Table 1. Selected properties of NiSm2Te4. ML-estimated static relative permittivity: 32.3
Subject: CuTmO3 ML-estimated low-frequency dielectric constant
Hi, the value is 14.